Approximate values: calculated results with some random noise added.

The approximate r²SCAN shift of the band offsets (Ge less Si0.25Ge0.75) for substitutional Sn on Ge or Si sites at the Ge/Si0.25Ge0.75(001) interface (0.79×10¹⁴ cm⁻²) (remark: the alloy is an ordered stand-in) is 0.02 eV.
The free energy of segregation to grain boundaries that approximate r²SCAN assigns to P in W at 900 K is -2.49 eV.
When C in place of Ge or Si at the interface of Si0.5Ge0.5 on Si(111) (1.95×10¹⁴ per cm²) (remark: the alloy is an ordered stand-in) is treated with approximate HSE06, the energy relative to the main interface site (in place of Si, in the first atomic layer of Si0.5Ge0.5) is about -0.02 eV.
With the approximate HSE06 functional, the binding energy (positive if they attract) (F_O(-1) + Li_Be(-1) → F_O–Li_Be(-2)) for a F atom occupying an O lattice site complexed with a Li atom occupying a Be lattice site in wurtzite BeO works out to about -0.2 eV.
In approximate HSE06, the binding energy (positive if they attract) (between neutral defects) associated with Al on Hf's site next to a vacancy of O in monoclinic HfO2 (P21/c) is about 3.8 eV.
In the approximate r²SCAN description of a C atom occupying an O lattice site complexed with a N atom occupying an O lattice site in alpha-Al2O3, the transition level above valence band (0/-1) is about 3.50 eV.
Property: transition level above valence band (0/-1); system: Si on Ge's site next to a vacancy of Ge in diamond-cubic Ge (Fd-3m); approximate HSE06 value: about -0.14 eV.
